NiB/AlGaN$_{2}$(000$\bar{1}$) contact
functional: ML-r2SCAN
interface energy: 1.54 J/m²

ScSb on GaAs(001)
functional: ML-r2SCAN
interface energy: 0.30 J/m²

VP/BeTe(001) contact
functional: ML-r2SCAN
interface energy: 1.58 J/m²

GdSi/AlN(0001) contact
functional: ML-r2SCAN
interface energy: 1.73 J/m²

Co2Si on GaN(000-1)
functional: ML-r2SCAN
interface energy: 2.23 J/m²

ScPt on Ge(111)
functional: ML-r2SCAN
interface energy: 0.35 J/m²

Rh$_{2}$Si/ZnO(10$\bar{1}$0) contact
functional: ML-r2SCAN
interface energy: 1.25 J/m²

Zr$_{5}$Si$_{3}$/c-BN(001) contact
functional: ML-r2SCAN
interface energy: 3.40 J/m²

HfN/ZnS(001) contact
functional: ML-r2SCAN
interface energy: 0.43 J/m²

V5Si3 on AlGaN2(000-1)
functional: ML-r2SCAN
interface energy: 2.10 J/m²

YIr$_{2}$/InP(110) contact
functional: ML-r2SCAN
interface energy: 0.24 J/m²

Er/AlN(000$\bar{1}$) contact
functional: ML-r2SCAN
interface energy: 0.20 J/m²

K/3C-SiC(100) contact
functional: ML-r2SCAN
interface energy: 1.87 J/m²

VB on InP(110)
functional: ML-r2SCAN
interface energy: 1.84 J/m²

YAg/BeTe(001) contact
functional: ML-r2SCAN
interface energy: -0.81 J/m²

SrGe/Ga$_{2}$AsSb(110) contact
functional: ML-r2SCAN
interface energy: -0.22 J/m²